Crystal, Symmetry, Case, Method, Remark, Result
Y₃Fe₂Al₄ intermetallic, P-1, (2 1 2) face, ML-r²SCAN, -, work function φ 3.5 eV
tungsten manganese silicide (W₄MnSi₂), Immm, -, ML-GGA-PBEsol, -, room-temperature resistivity 51 μΩ·cm
strontium zirconium oxide (Sr₂Zr₇O₁₆), R-3, Zr vacancy (V_{Zr}), ML-r²SCAN with HSE06 band edges, further charges may be stable, (0/1-) thermodynamic transition level above the valence band edge 1.7 eV
TiNbPt₂Rh₂ intermetallic, P6₃/mmc, -, ML-r²SCAN, -, bulk modulus K 251 GPa
BaSr₂La₉Ga₆ intermetallic, P-42₁m, -, ML-r²SCAN, -, bulk modulus K 34 GPa
amorphous Ta58Al24Hf18 oxide, -, -, ML-r²SCAN+rVV10, a learned potential made the glass, dens. 7.2 g/cm^3
CdSiAsP, I2₁2₁2₁, Fe dopant on a Si site (Fe_{Si}), ML-HSE, further charges may be stable, (0/1-) thermodynamic transition level above the valence band edge 0.3 eV
manganese niobium selenide (Mn₂NbSe₆), C2/m, "Mn and Nb on each other's sites, charge: 0", ML-r²SCAN+rVV10, -, antisite pair formation energy (nearby sites) 0.0 eV